Machine-learning estimates for materials that may not exist (not first-principles results).

[ML-r²SCAN shifted to the HSE06 gap] Ba2Cd2GaScO7 (Ima2): efficiency of an ideal solar cell 0.5 μm thick by direct absorption = 1 %
[ML-DFT (r2SCAN)] PdS (P42/mmc): absorption of a small sphere in water (700 to 1350 nm) = 1.3 μm²/μm³